# Properties predicted by machine learning for real and hypothetical materials (not simulated directly)

When Ti3Te2Se2 [#12] is calculated with ML-HSE06, the estimated VBM–CBM gap is 0.00 eV.
We ran ML-HSE06 on SrCa2Gd3Co3O12 [#2] and found that its estimated VBM–CBM gap is 2.75 eV.